ML-r2SCAN+rVV10 predicts that NiWO₄ (nickel(II) tungstate) (C2/m) has a B_0 of 147 GPa.

ML-r²SCAN gives the magnesium aluminum silicide MgAlSi (P6₃/mmc) a B_0 of 69 GPa.

ML-r2SCAN+U gives the barium bismuth cobalt oxide BaBiCo₂O₆ (Pm) a B_0 of 93 GPa.

ML-r²SCAN gives WMn3Ni12 (P4/mmm) a B_0 of 206 GPa.